formula; functional; valence offset (film less substrate) [eV]
Fddd BaAu2P4(001) on R-3m GaGeTe(0001), fit 2; ML-r²SCAN+rVV10 with HSE06 band edges; -0.25